Surrogate-model predictions

Task: estimate the estimated HSE06 result for a nearest-neighbor pair of substitutional Fe on the Sn sublattice and Cd substituting for Sn in rutile SnO2 (P42/mnm).
Answer: binding energy in the neutral charge state 1.32 eV

Q: What does ML-predicted HSE06 give for substitutional Li on the La site in the first coordination shell of Zn at a site normally held by La in rhombohedral perovskite LaAlO3?
A: The reaction energy gain for Li_La(-2) + Zn_La(-1) → Li_La–Zn_La(-3) is 0.02 eV.

Q: What does ML-HSE06 give for the nearest-neighbour pair of one Mn atom in an interstitial position and a vacancy left by a missing Si atom in diamond cubic Si?
A: The stabilization energy of the pair in v_Si(0) + Mn_i(+1) → v_Si–Mn_i(+1) is 2.51 eV.

Q: What does ML-estimated r2SCAN give for S(i)(0) in AlAs (F-43m) (zinc-blende)?
A: The migration barrier is 1.07 eV.

Task: estimate the ML-estimated HSE06 result for the Zr_Si-Cr_i complex in alpha-quartz SiO2 (P3221) (remark: shallow levels aren't counted).
Answer: +1/0 thermodynamic level (from VBM) 4.55 eV

Task: estimate the ML-HSE06 result for substitutional sulfur on the oxygen sublattice next to an O_i interstitial in monoclinic ZrO2.
Answer: pair binding energy (S_O(+4) + O_i(0) → S_O–O_i(+4)) 3.12 eV

Q: What does surrogate HSE06 give for a complex of substitutional silver on the germanium sublattice and a C_i interstitial in tetragonal GeO2?
A: The complex binding energy with E_F at mid-gap is 3.65 eV.

Q: What does ML-HSE06 give for a single Zr atom replacing Sc immediately neighbouring an interstitial N atom in C-type Sc2O3 (remark: shallow levels aren't counted)?
A: The +2/0 ionization level above the VBM is 2.22 eV.

Task: estimate the ML-HSE06 result for a nearest-neighbor pair of interstitial oxygen and potassium substituting for aluminum in corundum (Al2O3).
Answer: E_B (neutral) 1.89 eV

Q: What does ML-estimated r2SCAN give for Y migration by the vacancy mechanism in ZnTe (F-43m) (zinc-blende, on Zn's site, paired with a vacancy of Zn, charge -1)?
A: The migration enthalpy is 1.47 eV.

Task: estimate the ML-HSE06 result for the Ca_In-Li_i pair in bixbyite In2O3.
Answer: binding energy at E_F = mid-gap 0.56 eV

Task: estimate the estimated HSE06 result for the Si_La-Cu_i complex in hexagonal La2O3.
Answer: energy lowering upon pairing, Si_La(+1) + Cu_i(+1) → Si_La–Cu_i(+2) 0.66 eV

Task: estimate the surrogate HSE06 result for As at a site normally held by F immediately neighbouring Hf occupying one Ca site in CaF2 (Fm-3m) (remark: shallow levels aren't counted).
Answer: CBM-referenced depth of ε(+6/+5) 7.66 eV

Task: estimate the ML-HSE06 result for Fe on Si's site next to Pd on C's site in 4H-SiC (remark: shallow levels aren't counted).
Answer: ε(0/-1) measured down from the conduction band edge 1.09 eV

Task: estimate the ML-HSE06 result for zirconium replacing an indium atom paired with interstitial fluorine in InGaZnO4 (P2/m) (an ordered alloy) (remark: shallow levels aren't counted).
Answer: CBM-referenced depth of ε(+2/+1) 2.84 eV

Q: What does surrogate r2SCAN give for Bi(Pt) diffusing via V(Pt) in fcc Pt?
A: The migration enthalpy is 1.63 eV.

Q: What does ML-estimated HSE06 give for a nearest-neighbor pair of a tin atom occupying a gallium site and calcium at a gallium site in beta-Ga2O3 (C2/m)?
A: The neutral-state association energy is 3.84 eV.

Task: estimate the estimated HSE06 result for interstitial K beside La in place of one B atom in cubic BN.
Answer: neutral complex dissociation energy 0.5 eV

Task: estimate the surrogate HSE06 result for Te on the Ge site beside Te at a Ge site in diamond-cubic Ge.
Answer: binding energy (positive if they attract) (Te_Ge(+2) + Te_Ge(+2) + 2 e⁻ → Te_Ge–Te_Ge(+2)) -0.13 eV

Task: estimate the surrogate HSE06 result for N at an O site beside a Li_Hf substitution in polar orthorhombic HfO2 (Pca21).
Answer: binding energy (positive if they attract) (Li_Hf(0) + N_O(+4) → Li_Hf–N_O(+4)) 4.53 eV

Q: What does surrogate HSE06 give for the Al_Ga-Te_N complex in wurtzite GaN?
A: The binding energy (positive if they attract) (Al_Ga(0) + Te_N(+1) → Al_Ga–Te_N(+1)) is 0.04 eV.

Task: estimate the surrogate HSE06 result for Sc on Si's site next to interstitial F in zinc-blende SiGe (an ordered alloy).
Answer: binding energy (positive if they attract) (Sc_Si(-1) + F_i(-1) → Sc_Si–F_i(-2)) 0.08 eV

Q: What does estimated HSE06 give for a complex of substitutional C on the Be sublattice and Ti on the Be site in wurtzite BeO (remark: shallow levels aren't counted)?
A: The -3/-4 thermodynamic level (from VBM) is 8.57 eV.

Task: estimate the surrogate HSE06 result for Si migration by the interstitial mechanism in GaP (F-43m) (zinc-blende, charge +2).
Answer: energy barrier for diffusion (excluding formation) 1.11 eV